Surrogate-model predictions

[surrogate HSE06] alpha-quartz SiO2 (P3221), Re on Si's site next to interstitial Na (remark: shallow levels aren't counted): transition level above valence band (0/-1) = 7.02 eV
[ML-estimated HSE06] fluorite CeO₂, complex formed by an aluminum-on-cerium substitution and a gallium-on-cerium substitution (AlCe–GaCe) (remark: shallow levels aren't counted): transition level above valence band (+1/0) = 0.87 eV
[estimated HSE06] alpha-Al₂O₃, complex formed by a beryllium-on-aluminum substitution and a copper-on-aluminum substitution (BeAl–CuAl) (remark: shallow levels aren't counted): transition level above valence band (+1/0) = 0.9 eV
[ML-HSE06] MgO (Fm-3m), Cu on Mg's site next to interstitial Ni (remark: shallow levels aren't counted): transition level above valence band (+3/+2) = 0.45 eV
[estimated HSE06] hexagonal GaN, complex formed by the hydrogen interstitial and the vanadium interstitial (remark: shallow levels aren't counted): transition level above valence band (+2/+1) = 2.03 eV
[ML-HSE06] beta-Ga2O3 (C2/m), Ti on Ga's site next to interstitial Fe (remark: shallow levels aren't counted): transition level above valence band (+2/+1) = 2.92 eV
[estimated HSE06] 4H-SiC, complex formed by an oxygen-on-carbon substitution and the cobalt interstitial (O_{C}–Coᵢ) (remark: shallow levels aren't counted): transition level above valence band (0/-1) = 3.1 eV
[ML-HSE06] rutile SnO₂, complex formed by a phosphorus-on-oxygen substitution and the beryllium interstitial (P_{O}–Beᵢ) (remark: shallow levels aren't counted): transition level above valence band (+5/+3) = 0.92 eV
[estimated HSE06] 2H-AlN, complex formed by a carbon-on-nitrogen substitution and an indium-on-aluminum substitution (CN–InAl) (remark: shallow levels aren't counted): transition level above valence band (+5/+4) = 0.15 eV
[surrogate HSE06] 2H-WSe₂ (P6₃/mmc, #194), complex formed by a boron-on-tungsten substitution and a nitrogen-on-selenium substitution (BW–NSe) (remark: shallow levels aren't counted): transition level above valence band (0/-1) = 0.32 eV
[ML-estimated HSE06] 2H-MoS₂ (P6₃/mmc, #194), complex formed by a beryllium-on-molybdenum substitution and a calcium-on-molybdenum substitution (BeMo–CaMo) (remark: shallow levels aren't counted): transition level above valence band (0/-1) = 0.32 eV
[ML-estimated HSE06] 2H-WS2 (P63/mmc), Mo on W's site next to interstitial Cu (remark: shallow levels aren't counted): transition level above valence band (+1/0) = 1.25 eV
[surrogate HSE06] HfSiO₄ (I4₁/amd, #141), complex formed by a scandium-on-hafnium substitution and silicon on the hafnium site (ScHf–SiHf) (remark: shallow levels aren't counted): transition level above valence band (-2/-3) = 5.73 eV
[ML-predicted HSE06] cubic Sc₂O₃ (Ia3̄, #206), complex formed by an iodine-on-oxygen substitution and a lanthanum-on-scandium substitution (IO–LaSc) (remark: shallow levels aren't counted): transition level above valence band (-1/-3) = 5.66 eV
[estimated HSE06] C (Fd3̄m, #227), complex formed by a substitutional sulfur atom and the nitrogen interstitial (S_{C}–Nᵢ) (remark: shallow levels aren't counted): transition level above valence band (+1/0) = 3.53 eV
[ML-HSE06] CuAu-I ordered InGaAs2 (P-4m2), Be on Ga's site next to Re on In's site, an ordered alloy (remark: shallow levels aren't counted): transition level above valence band (+1/0) = 0.37 eV
[ML-predicted HSE06] ordered Hf₀.₅Zr₀.₅O₂ (Pc, #7), complex formed by a beryllium-on-hafnium substitution and a tantalum-on-hafnium substitution (BeHf–TaHf), alloy in an ordered configuration (remark: shallow levels aren't counted): transition level above valence band (+1/0) = 1.12 eV
[surrogate HSE06] monoclinic HfO₂, complex formed by a selenium-on-oxygen substitution and an yttrium-on-hafnium substitution (SeO–YHf) (remark: shallow levels aren't counted): transition level above valence band (+7/+5) = 0.53 eV